Surrogate-model predictions

surrogate HSE06 predicts that Ta on Hf's site next to interstitial Cu in monoclinic HfO2 (remark: shallow levels aren't counted) has a location of ε(+3/+2) above the valence band edge of 2.09 eV.

surrogate HSE gives Zr on Ga's site next to interstitial vanadium (V, which isn't a vacancy) in beta-Ga2O3 (space group C2/m) a pairing energy (Fermi level at the host's own trapped hole's level, > 0 is attractive) of -1.1 eV.

estimated HSE06 predicts that Si on O's site next to interstitial Li in α-Al2O3 (space group R-3c) (remark: shallow levels aren't counted) has a (+7/+5) level measured from the valence band maximum of 1.17 eV.

ML-r2SCAN predicts that the 0 state of Sn_int in rhombohedral LiTaO3 has a kinetic barrier to long-range diffusion of 1.01 eV.

surrogate HSE06 predicts that Ge on Si's site next to interstitial Mn in diamond cubic Si (space group Fd-3m) has a stabilization energy of the pair in Ge_Si(0) + Mn_i(+1) → Ge_Si–Mn_i(+1) of 0.05 eV.

estimated HSE06 gives germanium at a molybdenum site next to a vacant molybdenum site in bulk 2H-MoS2 a pair binding energy for a Fermi level at the conduction band's bottom of -0.5 eV.

ML-HSE06 gives the V_W defect in the first coordination shell of Be at an interstitial site in bulk 2H-WSe2 a fixed-charge binding energy (q = -2) of 2.7 eV.

ML-estimated HSE06 predicts that a complex of Na on the In sublattice and a single Ag atom replacing In at nearest-neighbour separation in crystalline InGaZnO4, with Ga and Zn ordered in rows (remark: shallow levels aren't counted) has a E(0/-1) − E_VBM of 0.75 eV.

surrogate HSE06 gives a complex of a F_As substitution and an As vacancy in cubic GaAs a binding energy with the Fermi level at the valence band's top of -0.01 eV.

ML-estimated r2SCAN gives Ge_Mg + V_Mg complex in charge state 0 in rock-salt MgO a kinetic barrier to long-range diffusion of 2.59 eV.

surrogate HSE06 predicts that a complex of C replacing an O atom and In replacing a Zr atom in Hf0.5Zr0.5O2 in hafnia's polar orthorhombic form, with Hf and Zr in alternate (001) planes has a stabilization energy of the pair in C_O(0) + In_Zr(-1) → C_O–In_Zr(-1) of 0.41 eV.

ML-predicted r2SCAN gives Si(i) in the 0 charge state in Ge (diamond-cubic) a migration energy of 0.72 eV.